Estimates for ideal, clean interfaces

crystal	theory	remark	work of separation [J/m²]
interface between Os(0001) and HfSiO4(100) (zircon structure)	ML-r2SCAN+rVV10	this method failed a lab check: a work of adhesion's change between two substrates	1.09
Ibam SiS2(100)/Fm-3m Be2C(111)	ML-r2SCAN+rVV10	-	0.3
I4/mmm TiGa3(112)/P63/mmc Be(10-10)	ML-r2SCAN+rVV10	-	2.56
Immm K2PtS2(001)/Fm-3m NaCl(100)	ML-r2SCAN+rVV10	-	0.26
interface between Al(001) and CdF2(110) (fluorite structure)	ML-r2SCAN+rVV10	this method failed a lab check: a work of adhesion's change between two substrates	1.25
I4/mcm Hf2Si(101)/C2/m BiSe2(10-1)	ML-r2SCAN+rVV10	this method failed a lab check: work of separation	2.87
Fm-3m Al(111)/Fm-3m ThSe(100)	ML-r2SCAN+rVV10	-	1.43
Cmcm BaZnOS(010) on P4/nmm AgLaOS(001)	ML-r2SCAN+rVV10	-	0.59
Fm-3m BaO(100)/P4/nmm LaCuOS(101)	ML-r2SCAN+rVV10	-	1.02
Pm-3m TbMg(100)/Pm-3m FeRh(110)	ML-r2SCAN+rVV10	-	3.03
Pm-3n Nb3Sn(111)/Fm-3m PbSe(111)	ML-r2SCAN+rVV10	this method failed a lab check: work of separation	2.02
P63/mmc Mo2GaC(10-10)/R3m GeTe(11-20)	ML-r2SCAN+rVV10	this method failed a lab check: work of separation	1.16
Imma BaAg2(011) on I41/amd TiO2(101)	ML-r2SCAN+rVV10	this method failed a lab check: work of separation	1.03
Fm-3m YB12(111)/R-3 CaSnF6(01-12)	ML-r2SCAN+rVV10	this method failed a lab check: work of separation	0.66
F-43m CuCl(100) on Fd-3m La2Sn2O7(100)	ML-r2SCAN+rVV10	-	1.78
R-3m LiCoO2(10-14)/P4mm BaTiO3(110)	ML-r2SCAN+rVV10	-	1.21
Fm-3m Al(111)/Pbca PdSe2(001)	ML-r2SCAN+rVV10	this method failed a lab check: work of separation	0.94
Pm-3m TmTl(110)/I4/mcm Hf2Si(101)	ML-r2SCAN+rVV10	-	2.47
P21212 Pd7Se4(110) on P6/mmm NbB2(0001)	ML-r2SCAN+rVV10	-	4
Pm-3m ScAl3(100)/Pm-3m NbO(100)	ML-r2SCAN+rVV10	-	3.87
P63/mmc Er(0001)/I-42d AgAlTe2(101)	ML-r2SCAN+rVV10	this method failed a lab check: work of separation	2
I4/mmm In(110)/Pnma LaBO3(101)	ML-r2SCAN+rVV10	this method failed a lab check: work of separation	0.46
R-3m Bi2Te2Se(0001)/Pnma SrV2O6(100)	ML-r2SCAN+rVV10	-	0.23
Pm-3m PdCu3(100)/Pnma Ni2Ge(101)	ML-r2SCAN+rVV10	-	3.37
P63/mmc Ta2GaC(0001)/Pm-3m YZn(110)	ML-r2SCAN+rVV10	-	3.48
Pm-3m PbTiO3(110)/F-43m GaSb(110)	ML-r2SCAN+rVV10	-	0.54
P4/nmm SrHCl(001) on Fm-3m CaTe(100)	ML-r2SCAN+rVV10	-	0.2
La(111) on ZnO(11−20) (wurtzite structure)	ML-r2SCAN+rVV10	this method failed a lab check: a work of adhesion's change between two substrates	2.28
interface between Ir(001) and HfSi2(101) (C49 structure)	ML-r2SCAN+rVV10	this method has passed no lab check, and failed one on pairs that react	5.13
Fm-3m TaC(100)/Fm-3m Na2S(111)	ML-r2SCAN+rVV10	this method failed a lab check: work of separation	0.43
interface between Pd(001) and B-terminated ScB2(0001) (aluminium diboride structure)	ML-r2SCAN+rVV10	this method has passed no lab check, and failed one on pairs that react	4.89
P-6m2 WN(10-12)/Cmcm CaAg(001)	ML-r2SCAN+rVV10	-	2.42